Formula; Symmetry; Theory; Product of bulk resistivity and mean free path (ρ0λ) along the optimal axis [×10⁻¹⁶ Ω m²]
ZnGa₆Sn₂; C2/m, No. 12; ML-r2SCAN meta-GGA; 9.7